# Predictions of a model fitted to DFT (not calculations)

glassy N₄₆Ti₃₃Zr₂₁ by ML-r2SCAN (remark: a learned potential made the glass) -> density 5.36 g/cm^3
Mg₀.₁₈₇₅Zn₀.₈₁₂₅Te/ZnTe heterostructure on InAs(001) by ML-HSE06 with spin–orbit coupling (remark: this method failed a lab check) -> barrier height for electrons going from Zn₀.₈₁₂₅Mg₀.₁₈₇₅Te to ZnTe 0.01 eV
triclinic AsO₂Cl (P1) by ML-r2SCAN -> ε_∞ (r2SCAN) 2.98
monoclinic Rb₃Ba₆La₂YO₁₈ (Pc) by ML-HSE06 -> ε_∞ 3.23
trigonal Ca₃Ni₈Au (P3) by ML-r2SCAN, from the Fermi surface -> directionally averaged Drude plasma energy 2.62 eV
amorphous Ti71Si29 oxynitride with 48% N by ML-r2SCAN+rVV10 (remark: a learned potential made the glass) -> density 3.75 g/cm^3
amorphous Hf63B27Zr10 oxide by ML-r2SCAN with HSE06's shift (remark: a learned potential made the glass; this method failed a lab check) -> estimated optical band gap (Tauc) 5.52 eV
monoclinic PdI₂O₅ (C2/c) by ML-r2SCAN and r2SCAN+rVV10 -> low-frequency dielectric constant 9.6
glassy HfO₂-Y₂O₃-ZrO₂-WO₃ (molar ratio 45.3:16.3:22.1:16.3) by ML-r2SCAN+rVV10 (remark: a learned potential made the glass) -> formation energy -3.51 eV per atom
Ca4DyO5 (I4/m), (001) surface by ML-r2SCAN -> work function Φ 2.98 eV
orthorhombic LaInO₃ (Pnma), magnesium substitutional on lanthanum (Mg(La)), at the defect's most favorable μ limit by ML-r2SCAN with HSE06 band edges (remark: further charges may be stable) -> formation energy with the Fermi level at midgap 1.19 eV
monoclinic CuAs₂O₆ (100) (P2₁/c) by ML-r2SCAN -> surface energy γ 0.59 J/m^2
Fd-3m ZnGa2O4(111) on P213 ZrOS(110) by ML-r2SCAN+rVV10 with HSE06 band edges -> barrier height for holes going from ZnGa₂O₄ to ZrOS -1.23 eV
triclinic Li₃Sc₄In₆Ag₃Te₁₈ (P1̄) by ML-HSE06 -> estimated E_gap 1.44 eV
glassy SiO₂-MgO-TiO₂ (molar ratio 49:41:10) by an ML model of a learned potential -> density 2.65 g/cm^3
Na6Zn3Ge3O4N4F4 (I-4), temperature: 300 by ML-r2SCAN -> isotropic average of the lattice thermal conductivity tensor at 300 K without isotopic disorder (phonon Boltzmann equation, r2SCAN meta-GGA) 3.3 W m-1 K-1